Rough figures, taken from calculations and perturbed at random.

The entry for C2/m Al2O3 (100)/Fm-3m Na2O (110) records the approximate r2SCAN+rVV10 with HSE06 band edges CBO (Al2O3 − Na2O) as about 3.5 eV.
The approximate r2SCAN+rVV10 with HSE06 band edges prediction for the CBO (SnSb2Te4 − Cr2O3) of R-3m SnSb2Te4 (0001)/R-3c Cr2O3 (0001) is about -1.91 eV.
Using approximate r2SCAN+rVV10 with HSE06 band edges, we find that the CBO (CeO2 − ZnGeAs2) for Fm-3m CeO2 (110)/I-42d ZnGeAs2 (110) is about -0.21 eV.
If you need the CBO (BaO2 − ZnTe) for I4/mmm BaO2 (001)/F-43m ZnTe (100), approximate r2SCAN+rVV10 with HSE06 band edges gives -0.44 eV.
What does approximate r2SCAN+rVV10 with HSE06 band edges give for the CBO (Na3PaF8 − ZnO) of I4/mmm Na3PaF8 (001)/P63mc ZnO (11-20)? 0.3 eV.
Method: approximate r2SCAN+rVV10 with HSE06 band edges; property: CBO (NbFeSb − La2SiO5); structure: F-43m NbFeSb(110) on P21/c La2SiO5(010); value: -1.56 eV.
If you need the CBO (SnO − PbSe) for P4/nmm SnO(001) on Fm-3m PbSe(100), approximate r2SCAN+rVV10 with HSE06 band edges gives about 0.2 eV.
We report the approximate r2SCAN+rVV10 with HSE06 band edges CBO (BiPO4 − XeF2) for P3121 BiPO4 (0001)/I4/mmm XeF2 (110) as about 2.3 eV.
Approximate r2SCAN+rVV10 with HSE06 band edges puts the CBO (K2SiF6 − Sb2TeSe2) for Fm-3m K2SiF6 (111)/R3m Sb2TeSe2 (0001) at about 4.88 eV.
The approximate r2SCAN+rVV10 with HSE06 band edges functional places the CBO (Sr3GeO − SiGe) for Pnma Sr3GeO(100) on F-43m SiGe(110) at 0.11 eV.
Approximate r2SCAN+rVV10 with HSE06 band edges puts the CBO (V2O5 − Li2CeP2) for P21/m V2O5 (001)/P-3m1 Li2CeP2 (0001) at -0.60 eV.
Going by approximate r2SCAN+rVV10 with HSE06 band edges, the CBO (Ca4P2O − BeSiN2) for I4/mmm Ca4P2O (001)/Pna21 BeSiN2 (100) should be about -2.95 eV.
For Fd-3m Si(100) on P4/nmm SmSF(001) (remark: 4f levels left out), the CBO (Si − SmSF) expected from approximate r2SCAN+rVV10 with HSE06 band edges is about 0.83 eV.
Our approximate r2SCAN+rVV10 with HSE06 band edges estimate of the CBO (GeO2 − MgB7) for P42/mnm GeO2 (100)/Imma MgB7 (011) is -2.04 eV.
The approximate r2SCAN+rVV10 with HSE06 band edges value of the CBO (DyCl3 − NiF2) for Cmcm DyCl3 (021)/P42/mnm NiF2 (101) (remark: 4f levels left out) is -1.12 eV.
